Output of a DFT surrogate for possibly hypothetical materials (not calculations).

ML-r2SCAN run on S in Au at 550 K finished: free energy of grain boundary segregation = -0.68 eV
ML-r2SCAN run on tantalum containing dissolved sodium at 800 kelvin finished: free energy of grain boundary segregation = -1.00 eV
ML-r2SCAN run on silver containing dissolved indium at 600 kelvin finished: free energy of grain boundary segregation = -0.12 eV
ML-r2SCAN run on ruthenium containing dissolved antimony at 550 kelvin finished: free energy of grain boundary segregation = -0.78 eV